# Output of a DFT surrogate (not first-principles results)

[ML-DFT-r2SCAN] GdSbO4 (P21/c): electron density of states mass = 0.45 m_e
[ML-r2SCAN+U] monoclinic Ca₂PdPtO₆ (#14), at 300 K: tunnelling percent of conductivity = 4.9
[ML-DFT-r2SCAN] Y3Ta3NiAl2 (P-62m): Young's modulus = 137 GPa
[ML-DFT-r2SCAN] BaFe2GeSe6 (P4/mbm), at 300 K: median free path (heat carriers) = 8.3 nm
[ML-DFT-r2SCAN] trigonal WRe₂N (#164): largest atomic moment = 0.301 μB
[ML-DFT-r2SCAN] orthorhombic Ir₃RuO (#63): width of hyperbolic range = 0.000 eV
[ML-DFT-r2SCAN] trigonal ScRuAs (#143): interband ε2 (1.5 eV) = 21.7
[ML-DFT-r2SCAN] tetragonal Hf₂Mn₂₄ZnCo₅P (#123): absorption of a small sphere in water (700 to 1350 nm) = 4.24 μm²/μm³
[ML-r2SCAN+rVV10 and r2SCAN] monoclinic ZrOCl₂ (#4): largest shear thickness coupling k2 = 1.0 %
[ML-r2SCAN shifted to the HSE06 gap] monoclinic KH₂PO₄ (KDP) (#14): refractive index at long wavelengths = 1.496
[ML-r2SCAN+rVV10] hexagonal Sr₂Ca₂Sb₂O (#194): mean sound speed = 3.13 km/s
[ML-r2SCAN+rVV10] monoclinic La₄N₂Te₂Se (#12), at 300 K: median speed (heat carriers) = 1.85 km/s
[ML-DFT-HSE06] LiSn2F5 (P-1): predicted least direct gap = 4.41 eV
[ML-DFT-r2SCAN] tetragonal Ba₂BiCu₃O₆ (#123), neutral Ba vacancy (V_Ba), Ba-rich: change of net moment = 0.01 μB
[ML-r2SCAN+rVV10] tetragonal Ba₂ZnN₂(001)/cubic NaCl(100): shortest distance across = 2.55 Å
[ML-r2SCAN+rVV10] La4SbSnTe2 (P2/m): lowest plasmon = 2.5 eV
[ML-r2SCAN+rVV10 and r2SCAN] tetragonal RaIF (#129): highest polar longitudinal frequency = 292 cm-1
[ML-DFT-r2SCAN] monoclinic Sr₃ZnGe₃ (#12): daylight through a 10 nm film = 23.4 %
[ML-r2SCAN+rVV10] monoclinic CrTe₃ (chromium tritelluride) (#11): mean sound speed = 1.59 km/s
[ML-DFT-r2SCAN] Na3Ti2PPtS12 (P212121): volume = 22.7 Å³/atom
[ML-DFT-r2SCAN] monoclinic ZrCo₂Ag₄Au₂ (#14): colour CIELAB (L*) = 81.3
[ML-r2SCAN+rVV10] trigonal Sr₃P₂S₈ (#164): universal anisotropy index = 1.45
[ML-r2SCAN+rVV10] monoclinic Y₄SiBiSe₂ (#10): net moment = 0.000 μB/atom
[ML-DFT-r2SCAN] tetragonal ordered MnMg₁.₇₅Zn₀.₂₅ (#123): net moment = 0.001 μB/atom